Machine-learning estimates, not calculations

compound; functional; remark; interfacial work of separation [J m⁻²]
Nb2B3(010) on top of gallium(III) selenide (010); estimated r²SCAN+rVV10; this method failed a lab check: work of separation; 2.34
Ibam SiSe2(110) on P-4m2 InGaP2(001) [zincblende (100)]; estimated r²SCAN+rVV10; -; 0.28
scandium tantalate (010) on top of HgCdO2(11-1); estimated r²SCAN+rVV10; -; 1.19
Fm-3m Ba2MgWO6(110) on Pna21 BiInO3(010); estimated r²SCAN+rVV10; -; 1.17
Cmc21 MoP2(010) on P21/c MoO2(10-1); estimated r²SCAN+rVV10; -; 1.76
HfW2(100) on top of zinc oxide (11-20); estimated r²SCAN+rVV10; this method failed a lab check: work of separation; 3.35
tantalum hemicarbide (0001) on top of TmMg(100); estimated r²SCAN+rVV10; -; 3.23
Pm-3m Ba3SnO(110) on P6/mmm TaB2(10-11); estimated r²SCAN+rVV10; -; 1.13
CuZn(110) on ReB2(11−20) (rhenium diboride structure); estimated r²SCAN+rVV10; this method has passed no lab check, and failed one on pairs that react; 3.69
Immm Na2PtO2(010) on Fm-3m CaS(100); estimated r²SCAN+rVV10; -; 0.74
zirconium carbide (100) on top of BaPd(010); estimated r²SCAN+rVV10; -; 0.96
LaZn5(11-21) on top of bismuth(01-12); estimated r²SCAN+rVV10; -; 1.54
chromium aluminum carbide (0001) on top of GST124(0001); estimated r²SCAN+rVV10; this method failed a lab check: work of separation; 2.13
titanium monoselenide (10-10) on top of Pt3Si(110); estimated r²SCAN+rVV10; -; 2.11
zinc diselenide (110) on top of zinc rhodium oxide (110); estimated r²SCAN+rVV10; -; 2.15
R-3m KSmS2(0001) on R-3m RbDyO2(0001); estimated r²SCAN+rVV10; -; 0.48